# Surrogate-model predictions for possibly hypothetical materials (not calculations)

formula & symmetry & system & theory & result \\
\hline
intermetallic Ta$_4$Mo$_3$Ni(001) surface & Pmmm & - & ML-r2SCAN & r²SCAN adsorption energy of S -3.5 eV \\
cobalt indium niobium sulfide (CoInNbS$_3$) & P2$_1$/m & (011) surface plane & an ML model of the study of adsorption in HSE06+D4 (starting from r²SCAN's structures) & ΔE_H* (HSE06+D4) 0.2 eV \\
titanium manganese germanide (TiMnGe) & Pnma & (101) surface plane & ML-RPBE & DFT-RPBE OH adsorption energy -1.8 eV \\
NiPt(CO)4 & Cmcm & (001) surface & an ML model of the study of adsorption in HSE06+D4 (starting from r²SCAN+rVV10's structures) & CO adsorption energy (HSE06+D4) -0.3 eV \\
niobium zinc tin carbide (Nb$_4$ZnSnC$_2$) & P$\bar{6}$m2 & (10$\bar{1}$1) surface plane & ML-r2SCAN & r²SCAN adsorption energy of F -2.3 eV \\
Tm$_{31}$Sb$_{29}$O(001) surface & P1 & - & ML-RPBE & DFT-RPBE adsorption energy E$_{ads}$ of H 0.1 eV \\
intermetallic Al$_2$ZnAgAu(100) surface & P4/n & - & ML-r2SCAN & DFT-r2SCAN CO adsorption energy -0.5 eV \\
ThMn2Ge2 & I4/mmm & (001) surface & ML-RPBE & DFT-RPBE adsorption energy E$_{ads}$ of N -1.0 eV \\
iron boride (Fe$_3$B$_2$) & P4/mbm & (201) surface plane & ML-r2SCAN & r²SCAN adsorption energy of F -1.0 eV \\
Fe2AlB2 & I41/amd & (100) surface & an ML model of the study of adsorption in HSE06 (starting from r²SCAN+rVV10's structures) & energy of adsorption of CO from the Heyd–Scuseria–Ernzerhof (HSE06) functional -1.9 eV \\
intermetallic Mn$_2$AlPd(10$\bar{1}$4) surface & R$\bar{3}$m & - & ML-RPBE & DFT-RPBE adsorption energy E$_{ads}$ of H -0.3 eV \\
Sc2PSe & R-3m & (10-14) surface & an ML model of the study of adsorption in HSE06 (starting from r²SCAN's structures) & hydrogen adsorption energy calculated with the HSE06 hybrid functional 0.4 eV \\
Co3O & P312 & (0001) surface & ML-RPBE & DFT-RPBE adsorption energy E$_{ads}$ of H -0.5 eV \\
indium iron germanide (In$_2$FeGe) & Fm$\bar{3}$m & (110) surface plane & ML-BEEF-vdW, on RPBE's structures & E$_{ads}$(O) from BEEF-vdW 0.0 eV \\
Ni2WIn & Fm-3m & (110) surface & an ML model of the study of adsorption in HSE06+D4 (starting from r²SCAN+rVV10's structures) & CO adsorption energy (HSE06+D4) -2.3 eV \\
LaP (lanthanum monophosphide) & Fm$\bar{3}$m & (100) surface plane & ML-RPBE & DFT-RPBE adsorption energy E$_{ads}$ of H 0.5 eV \\